Approximate values from a learned model for possibly hypothetical materials (not first-principles results):

## YNi2(110) [Fd-3m]/SnS2(0001) [P-3m1] Schottky contact
ML-r2SCAN+rVV10 with HSE06 band edges results
remark: this method failed a lab check
ΦBn: 0.49 eV